# A fitted model's guesses for materials that may not exist (not first-principles results)

lanthanum platinum phosphide (LaPt5P3) [Cmcm, No. 63] / ML-r²SCAN / predicted band gap 0.00 eV
manganese cobalt gallium silicide (MnCoGaSi) [P4/nmm, No. 129] / ML-r²SCAN / predicted band gap 0.00 eV
barium iridium silicide (BaIrSi3) [I4mm, No. 107] / ML-r²SCAN / predicted band gap 0.00 eV
LaCO3 [R-3c, No. 167] / ML-r²SCAN+U / predicted band gap 4.28 eV
SbAs2Pd3Rh4 [P4/mmm, No. 123] / ML-GGA-PBEsol / predicted band gap 0.00 eV
Ca3Mg4Zn6Ag4As6 [Pm] / ML-r²SCAN / predicted band gap 0.00 eV
CoAlHfS5 [P63mc] / ML-r²SCAN+rVV10 / predicted band gap 0.69 eV
Mn-Pd-Cd compound MnPd2Cd [P2/m, No. 10] / ML-r²SCAN / predicted band gap 0.00 eV